Estimates for ideal, clean interfaces

We ran surrogate r2SCAN+rVV10 on the tetragonal ZrAl$_{3}$(101)/trigonal Ta$_{2}$C(0001) interface and found that its ideal work of separation is 4 J/m2.
When the orthorhombic Co$_{2}$Si(100)/fcc Cu(100) interface is calculated with surrogate r2SCAN+rVV10, the ideal work of separation is 3.7 J/m2.
We ran surrogate r2SCAN+rVV10 on the orthorhombic ZrPtGe(101)/cementite-type Cr$_{3}$C(011) interface and found that its ideal work of separation is 4 J/m2.
When F-43m HfPdSn(100) on P42/m PdS(001) is calculated with surrogate r2SCAN+rVV10, the ideal work of separation is 2.9 J/m2.